Note: every value here is a machine-learned estimate of the named method's result; none was calculated or measured. Some random noise has been added.

Using estimated r2SCAN, we find that the segregation energy (minimum dopant energy over interface sites minus its energy within the semiconductor) for an interstitial H atom at the interface between HfSi2 and Ge(001) (remark: an idealized interface) is -1.3 eV.
Estimated bulk-to-interface transfer energy (dopant energy at the best interface site minus that in the semiconductor) for the Y3Si5/Ge(111) heterointerface hosting one Cr atom in an interstitial position (remark: an idealized interface) (estimated r2SCAN): -3.06 eV.
For Cu at an interstitial site at an interface site in the Yb3Ge5/SiGe(001) stack (remark: an idealized interface), the energy of segregation (dopant at the optimal interface site minus dopant in the semiconductor) expected from estimated r2SCAN is -2.3 eV.
As for Te at a site normally held by Si at the plane of contact between Rh2Sn and Si(111) (remark: an idealized interface), the segregation energy per atom (most stable interface position minus a position inside the semiconductor) with estimated r2SCAN comes out at about -1.8 eV.
Entry for substitutional N on the Si site at the Si(001) face beneath a layer of ScRh3 (relaxed from COD 2310176) (remark: an idealized interface): estimated r2SCAN interface segregation energy (referenced to the dopant inside the semiconductor, negative if the best interface site attracts it) = -2.1 eV.
For a single W interstitial at the plane of contact between Mo3Ge (A15) and Si(111) (remark: an idealized interface), we find the estimated r2SCAN segregation energy (energy change on moving the dopant from inside the semiconductor to its most stable interface site) to be -2.9 eV.
Our estimated r2SCAN estimate of the dopant segregation energy (best interface site relative to the semiconductor interior, negative if the interface is preferred) for one O atom in an interstitial position where NiP (relaxed from COD 1537574) meets Si(110) (remark: an idealized interface) is -0.8 eV.
System: one Bi atom in place of a host Si atom at the buried interface of Ir2Si-covered Si(110) (remark: an idealized interface); functional: estimated r2SCAN; segregation energy (energy change on moving the dopant from inside the semiconductor to its most stable interface site): about -0.99 eV.
